amorphous MgO-GeO2-Nb2O5 (molar ratio 60.7:27:12.4) by ML-r2SCAN (remark: a learned potential made the glass) -> static relative permittivity 13
amorphous La2O3-Na2O-Nb2O5 (molar ratio 49:37:14) by ML-r2SCAN (remark: a learned potential made the glass) -> static relative permittivity 20
amorphous ZrO2-La2O3-SiO2-TiO2 (molar ratio 61.7:14.3:13.7:10.3) by ML-r2SCAN (remark: a learned potential made the glass) -> static relative permittivity 21
amorphous Hf80Zn20 oxide by ML-r2SCAN (remark: a learned potential made the glass) -> static relative permittivity 19
amorphous Te41Ti24Sc22B13 oxide by ML-r2SCAN (remark: a learned potential made the glass) -> static relative permittivity 18
amorphous SnO2-In2O3-Ga2O3-ZrO2 (molar ratio 64.5:21.3:7.7:6.5) by ML-r2SCAN (remark: a learned potential made the glass) -> static relative permittivity 15
amorphous Zn79Zr21 oxide by ML-r2SCAN (remark: a learned potential made the glass) -> static relative permittivity 16
Si–Ca–O–N glass (33.5 at.% Si, 8.4 at.% Ca, 23.8 at.% O and 34.3 at.% N) by ML-r2SCAN (remark: a learned potential made the glass) -> static relative permittivity 9
amorphous GeO2-ZrO2-Ta2O5-Al2O3 (molar ratio 58:28.4:7.4:6.2) by ML-r2SCAN (remark: a learned potential made the glass) -> static relative permittivity 11
amorphous ZnO/Al2O3/Ga2O3-doped SnO2 (9.4 mol% ZnO, 3.1 mol% Al2O3 and 1.6 mol% Ga2O3) by ML-r2SCAN (remark: a learned potential made the glass) -> static relative permittivity 14
amorphous Al2O3-Y2O3-HfO2-SiO2 (molar ratio 34.4:25.6:20.8:19.2) by ML-r2SCAN (remark: a learned potential made the glass) -> static relative permittivity 12
amorphous Si59Al41 at 2.685 g/cm³ by ML-r2SCAN (remark: a learned potential made the glass) -> static relative permittivity 19
amorphous SiO2-BaO-TiO2 (molar ratio 61:31:8) by ML-r2SCAN (remark: a learned potential made the glass) -> static relative permittivity 9
amorphous Si71As17P12 by ML-r2SCAN (remark: a learned potential made the glass) -> static relative permittivity 14
amorphous HfO2-PbO (molar ratio 60:40) by ML-r2SCAN (remark: a learned potential made the glass) -> static relative permittivity 21
amorphous Te32Se29Ge26As13 by ML-r2SCAN (remark: a learned potential made the glass) -> static relative permittivity 16
amorphous Sc82Sr18 oxynitride with 65% N by ML-r2SCAN (remark: a learned potential made the glass) -> static relative permittivity 22
amorphous ZrO2/Ta2O5-doped TiO2 (10.4 mol% ZrO2 and 4.2 mol% Ta2O5) by ML-r2SCAN (remark: a learned potential made the glass) -> static relative permittivity 30
amorphous Ta84Ga16 oxide by ML-r2SCAN (remark: a learned potential made the glass) -> static relative permittivity 17
amorphous Zr76Hf13Ga11 oxynitride with 14% N by ML-r2SCAN (remark: a learned potential made the glass) -> static relative permittivity 24
amorphous Ta2O5-ZrO2 (molar ratio 49.3:50.7) by ML-r2SCAN (remark: a learned potential made the glass) -> static relative permittivity 20
amorphous Te53Sb43Ge4 by ML-r2SCAN (remark: a learned potential made the glass) -> static relative permittivity 41
amorphous HfO2-Al2O3-Ta2O5-MgO (molar ratio 78.9:10.3:4:6.9) by ML-r2SCAN (remark: a learned potential made the glass) -> static relative permittivity 17
amorphous ZnO-SnO2-Al2O3-Ga2O3 (molar ratio 47.7:38.6:9.7:4) by ML-r2SCAN (remark: a learned potential made the glass) -> static relative permittivity 13
amorphous Al0.95Zr0.05O1.27N0.17 by ML-r2SCAN (remark: a learned potential made the glass) -> static relative permittivity 9
amorphous ZnO-Ga2O3-In2O3-Na2O (molar ratio 60.1:14:13.3:12.6) by ML-r2SCAN (remark: a learned potential made the glass) -> static relative permittivity 12
amorphous Te47Se31In22 by ML-r2SCAN (remark: a learned potential made the glass) -> static relative permittivity 27
amorphous Ta42Al34Hf24 oxide by ML-r2SCAN (remark: a learned potential made the glass) -> static relative permittivity 15
amorphous Sb83Zr10Hf7 oxide by ML-r2SCAN (remark: a learned potential made the glass) -> static relative permittivity 16
amorphous Al2O3-HfO2-MgO-TiO2 (molar ratio 33.3:30.7:24:12) by ML-r2SCAN (remark: a learned potential made the glass) -> static relative permittivity 13
amorphous Se58In25Ta13Sb4 by ML-r2SCAN (remark: a learned potential made the glass) -> static relative permittivity 22
amorphous Ge35Te53As12 by ML-r2SCAN (remark: a learned potential made the glass) -> static relative permittivity 25